None of the values below was calculated or measured; each is a machine-learned estimate of what the named method would yield. Some random noise has been added.

The short answer is that the estimated r2SCAN interfacial dopant segregation energy for Sb at a site normally held by Si at the boundary between Si(110) and a film of Mo3Ge (remark: an idealized interface) is -1.0 eV.
Our estimated r2SCAN estimate of the dopant segregation energy for substitutional B at the interface of SiGe3(001) with an overlayer of a-ZrO1.71N0.19 (remark: an idealized interface; a learned potential made the glass) is about -0.36 eV.
We report the estimated r2SCAN best-site segregation energy (interface minus semiconductor interior) for a single Ru interstitial at the Pb/Si(110) interface (remark: an idealized interface) as -1.3 eV.
In estimated r2SCAN, the interface segregation energy associated with the Se-on-Ge substitution at the Au/Ge(100) interface (remark: an idealized interface) is -2.13 eV.
